# Properties predicted by machine learning for materials that may not exist (not first-principles results)

CaMnAsO6 (space group P-31c) was studied in ML-r²SCAN+U (remark: without LO-TO splitting), where its highest zone-center phonon equals 707 cm⁻¹.

Cl on O's site in Ag2VO2(PO4) (space group P-1) (in the growth that favours it most) was studied in ML-r²SCAN with HSE06 band edges (remark: further charges may be stable), where its formation energy with Fermi level in mid gap equals 1.21 eV.

non-crystalline Ge₉₇As₃ was studied in ML-r²SCAN with HSE06's shift (remark: a learned potential made the glass; this method failed a lab check), where its estimated Tauc gap equals 0.49 eV.

Ta3B4 on Si(110), with segregated Sc was studied in ML-r²SCAN with HSE06 band edges (remark: this method failed a lab check), where its electron barrier equals 0.38 eV.